Machine-learning estimates, not calculations

[surrogate r²SCAN+rVV10] Fd-3m Si(111) on P63/mmc K3P(0001): work of separation = 0.87 J/m²
[surrogate r²SCAN+rVV10] Pm-3m TmAu(100) on Pnma Ca2Sn(100) (remark: this method failed a lab check: work of separation): work of separation = 1.68 J/m²
[surrogate r²SCAN+rVV10] Pt₂B(0001) [P6₃/mmc]/MoN(11-20) [P6₃mc]: work of separation = 3.03 J/m²
[surrogate r²SCAN+rVV10] Be(0001)/Nb₂O₅(110) (remark: this method failed a lab check: a work of adhesion's change between two substrates): work of separation = 1.1 J/m²